Machine-learning estimates, not calculations

ML-HSE06 gives the 1NN complex of the C interstitial with the Se-on-O substitution in monoclinic HfO2 (P21/c) (remark: shallow levels aren't counted) a transition level above valence band (+2/0) of 2.96 eV.